Estimates, from a fitted model

Columns: ML-estimated conduction-band effective mass [m_e]; ML-estimated E_g [electron volts]; ML-estimated compression modulus [GPa]; ML-estimated shear modulus [GPa]
Zn0.85Cd0.15Se, 0.135, 2.44, 62, 25.8
Ga5 O4 Se1, 0.264, 2.81, 80, 36.5
Cd1 K1 Sb1, 0.093, 0.33, 25, 14.0
Ag1 H1, 0.496, 2.02, 55, 19.0
Eu0.95Sn0.05Se, 0.321, 1.99, 51, 29.6
Cl6 Pb2 Zn1, 0.93, 4.31, 28, 10.3
CaSe0.1O0.9, 0.55, 5.41, 100, 68
Ca9 Cs5 In6 P15 Si1, 0.382, 1.59, 36, 22.4
Ge1 K1 O1, 0.73, 1.76, 34, 18.3
As0.1P0.9, 0.337, 0.39, 27, 22.5
I4 Li2 Mg1, 0.420, 5.02, 19, 10.9
Al1 Li1 Mn1 O4, 2.37, 2.29, 130, 76
Rb1 Sc1 Se2, 0.75, 2.40, 44, 26.4
In0.25Fe0.75O, 1.00, 1.34, 140, 51
Si0.95Ge0.05O2, 0.57, 8.18, 44, 43.3
In1.92Si0.08O3, 0.234, 3.65, 180, 61
NaF0.7Br0.3, 0.480, 7.99, 36, 21.6
rhombohedral S3 Sc1 Tl3 [No. 160], 0.65, 1.59, 28, 13.6
KSe, 0.472, 1.70, 18, 8.7
hexagonal Cd1 Na1 Sb1 [No. 194], 0.139, 0.48, 30, 12.9
Cu1 In5 O8, 0.251, 2.04, 170, 55
Ca2.8Gd1.2Bi3, 0.437, 0.21, 42, 25.5
cubic Cd1.45In1.1Sn0.4365Hf0.0135O4 [No. 227], 0.206, 2.86, 160, 52
Al4 Ca1 Cd1 O8, 0.458, 5.30, 120, 48.4